At the ML model of a dielectric-dependent hybrid with spin–orbit coupling level, the junction between KNbO<sub>3</sub> and CaSn<sub>0.5</sub>Zr<sub>0.5</sub>O<sub>3</sub> on a (001) SrZrO<sub>3</sub> substrate (remark: this method failed a lab check) shows a conduction band offset (CaZr<sub>0.5</sub>Sn<sub>0.5</sub>O<sub>3</sub> relative to KNbO<sub>3</sub>) of 2.8 eV.

At the ML model of a dielectric-dependent hybrid with spin–orbit coupling level, the junction between PbTiO<sub>3</sub> and Ca<sub>0.5</sub>Sr<sub>0.5</sub>HfO<sub>3</sub> on a (001) Ba<sub>0.5</sub>Ca<sub>0.5</sub>SnO<sub>3</sub> substrate (remark: this method failed a lab check) shows a conduction band offset (Sr<sub>0.5</sub>Ca<sub>0.5</sub>HfO<sub>3</sub> relative to PbTiO<sub>3</sub>) of 2.6 eV.

According to an ML model of a dielectric-dependent hybrid with spin–orbit coupling, PbHfO3/PbTi0.25Ge0.75O3 on KNbO3(001) (remark: this method failed a lab check) has a conduction band offset (PbTi<sub>0.25</sub>Ge<sub>0.75</sub>O<sub>3</sub> relative to PbHfO<sub>3</sub>) of -0.4 eV.

According to an ML model of a dielectric-dependent hybrid with spin–orbit coupling, the junction between β-Ga<sub>0.75</sub>Al<sub>1.25</sub>O<sub>3</sub> and β-Ga<sub>2</sub>O<sub>3</sub> on a (−201) β-Al<sub>0.25</sub>Ga<sub>1.75</sub>O<sub>3</sub> substrate (remark: this method failed a lab check) has a conduction band offset (β-Ga<sub>2</sub>O<sub>3</sub> relative to β-Al<sub>1.25</sub>Ga<sub>0.75</sub>O<sub>3</sub>) of -1.1 eV.

According to an ML model of a dielectric-dependent hybrid with spin–orbit coupling, the junction between β-Al<sub>0.75</sub>In<sub>0.5</sub>Ga<sub>0.75</sub>O<sub>3</sub> and β-AlGa<sub>0.75</sub>Sc<sub>0.25</sub>O<sub>3</sub> on a (010) β-Ga<sub>2</sub>O<sub>3</sub> substrate (remark: this method failed a lab check) has a conduction band offset (β-AlSc<sub>0.25</sub>Ga<sub>0.75</sub>O<sub>3</sub> relative to β-Al<sub>0.75</sub>In<sub>0.5</sub>Ga<sub>0.75</sub>O<sub>3</sub>) of 1.3 eV.

At the ML model of a dielectric-dependent hybrid with spin–orbit coupling level, KTa0.75Nb0.25O3/SrHf0.5Sn0.5O3 on SrZr0.5Hf0.5O3(001) (remark: this method failed a lab check) shows a conduction band offset (SrHf<sub>0.5</sub>Sn<sub>0.5</sub>O<sub>3</sub> relative to KTa<sub>0.75</sub>Nb<sub>0.25</sub>O<sub>3</sub>) of 2.8 eV.

At the ML model of a dielectric-dependent hybrid with spin–orbit coupling level, the junction between Y<sub>0.5</sub>Bi<sub>0.5</sub>Al<sub>0.5</sub>Lu<sub>0.5</sub>O<sub>3</sub> and AgNbO<sub>3</sub> on a (001) Ba<sub>0.5</sub>Pb<sub>0.5</sub>Zr<sub>0.5</sub>Sn<sub>0.5</sub>O<sub>3</sub> substrate (remark: this method failed a lab check) shows a conduction band offset (AgNbO<sub>3</sub> relative to Y<sub>0.5</sub>Bi<sub>0.5</sub>Al<sub>0.5</sub>Lu<sub>0.5</sub>O<sub>3</sub>) of -1.8 eV.

According to an ML model of a dielectric-dependent hybrid with spin–orbit coupling, the junction between Ag<sub>0.5</sub>Na<sub>0.5</sub>TaO<sub>3</sub> and YInO<sub>3</sub> on a (001) NaNbO<sub>3</sub> substrate (remark: this method failed a lab check) has a conduction band offset (YInO<sub>3</sub> relative to Na<sub>0.5</sub>Ag<sub>0.5</sub>TaO<sub>3</sub>) of 1.2 eV.

According to an ML model of a dielectric-dependent hybrid with spin–orbit coupling, the junction between β-Ga<sub>2</sub>O<sub>3</sub> and β-Al<sub>0.75</sub>In<sub>0.5</sub>Ga<sub>0.75</sub>O<sub>3</sub> on a (010) β-AlIn<sub>0.25</sub>Ga<sub>0.75</sub>O<sub>3</sub> substrate (remark: this method failed a lab check) has a conduction band offset (β-Al<sub>0.75</sub>In<sub>0.5</sub>Ga<sub>0.75</sub>O<sub>3</sub> relative to β-Ga<sub>2</sub>O<sub>3</sub>) of -0.1 eV.

At the ML model of a dielectric-dependent hybrid with spin–orbit coupling level, the junction between β-Ga<sub>1.25</sub>Al<sub>0.75</sub>O<sub>3</sub> and β-In<sub>0.5</sub>Al<sub>1.5</sub>O<sub>3</sub> on a (010) β-Al<sub>0.25</sub>In<sub>0.25</sub>Ga<sub>1.5</sub>O<sub>3</sub> substrate (remark: this method failed a lab check) shows a conduction band offset (β-Al<sub>1.5</sub>In<sub>0.5</sub>O<sub>3</sub> relative to β-Al<sub>0.75</sub>Ga<sub>1.25</sub>O<sub>3</sub>) of 0.1 eV.

At the ML model of a dielectric-dependent hybrid with spin–orbit coupling level, the junction between AgNb<sub>0.75</sub>Ta<sub>0.25</sub>O<sub>3</sub> and Sr<sub>0.5</sub>Pb<sub>0.5</sub>Zr<sub>0.5</sub>Hf<sub>0.5</sub>O<sub>3</sub> on a (001) Ba<sub>0.5</sub>Pb<sub>0.5</sub>TiO<sub>3</sub> substrate (remark: this method failed a lab check) shows a conduction band offset (Sr<sub>0.5</sub>Pb<sub>0.5</sub>Zr<sub>0.5</sub>Hf<sub>0.5</sub>O<sub>3</sub> relative to AgTa<sub>0.25</sub>Nb<sub>0.75</sub>O<sub>3</sub>) of 1.9 eV.

According to an ML model of a dielectric-dependent hybrid with spin–orbit coupling, SrSnO3/SrHf0.25Sn0.75O3 on BaTi0.25Ge0.75O3(001) (remark: this method failed a lab check) has a conduction band offset (SrHf<sub>0.25</sub>Sn<sub>0.75</sub>O<sub>3</sub> relative to SrSnO<sub>3</sub>) of 1.0 eV.

According to an ML model of a dielectric-dependent hybrid with spin–orbit coupling, SrHf0.75Sn0.25O3/CaZr0.25Ti0.75O3 on KTaO3(001) (remark: this method failed a lab check) has a conduction band offset (CaZr<sub>0.25</sub>Ti<sub>0.75</sub>O<sub>3</sub> relative to SrHf<sub>0.75</sub>Sn<sub>0.25</sub>O<sub>3</sub>) of -2.3 eV.

According to an ML model of a dielectric-dependent hybrid with spin–orbit coupling, the junction between SrTi<sub>0.5</sub>Zr<sub>0.5</sub>O<sub>3</sub> and KNbO<sub>3</sub> on a (001) AgNbO<sub>3</sub> substrate (remark: this method failed a lab check) has a conduction band offset (KNbO<sub>3</sub> relative to SrZr<sub>0.5</sub>Ti<sub>0.5</sub>O<sub>3</sub>) of -1.5 eV.

According to an ML model of a dielectric-dependent hybrid with spin–orbit coupling, YScO3/LaAl0.25Sc0.75O3 on KTaO3(001) (remark: this method failed a lab check) has a conduction band offset (LaAl<sub>0.25</sub>Sc<sub>0.75</sub>O<sub>3</sub> relative to YScO<sub>3</sub>) of -0.3 eV.

At the ML model of a dielectric-dependent hybrid with spin–orbit coupling level, the junction between Ag<sub>0.5</sub>K<sub>0.5</sub>NbO<sub>3</sub> and Bi<sub>0.5</sub>La<sub>0.5</sub>ScO<sub>3</sub> on a (001) LaScO<sub>3</sub> substrate (remark: this method failed a lab check) shows a conduction band offset (La<sub>0.5</sub>Bi<sub>0.5</sub>ScO<sub>3</sub> relative to K<sub>0.5</sub>Ag<sub>0.5</sub>NbO<sub>3</sub>) of 1.5 eV.